PrMg<sub>2</sub>Sn<sub>5</sub>Pt<sub>2</sub> [C2/m] | ML-r2SCAN | enthalpy of formation: -0.54 eV/atom
RbAc(SeO<sub>4</sub>)<sub>2</sub> [P2/c] | ML-r2SCAN | high-frequency dielectric constant: 2.74
a-Hf<sub>0.6</sub>Pr<sub>0.4</sub>O<sub>1.31</sub>N<sub>0.33</sub>/GaN heterojunction | ML-r2SCAN with hybrid band edges (remark: a learned potential made the glass; this method failed a lab check; 4f levels left out) | electron injection barrier: 1.39 eV
barium tetragermanate-type BaSi<sub>4</sub>O<sub>9</sub> [P321], substitutional Y on the Ba site | ML-r2SCAN with HSE06 band edges (remark: further charges may be stable) | (+1/0) level relative to the valence band maximum: 4.79 eV
Zr2Rh2Sn [P4/mbm] | ML-r2SCAN | plasma energy: 3.61 eV
Cs<sub>2</sub>H<sub>4</sub>TeO<sub>6</sub> [C2/c], (100) facet | ML-r2SCAN | E<sub>surf</sub>: 0.22 J m-2
KRbSi<sub>6</sub>Te<sub>3</sub>As<sub>8</sub> [P-1], (001) facet | ML-r2SCAN+rVV10 | E<sub>surf</sub>: 0.22 J m-2
CuAu4Be [P4/mmm], (100) surface | ML-r2SCAN | work function Φ: 4.90 eV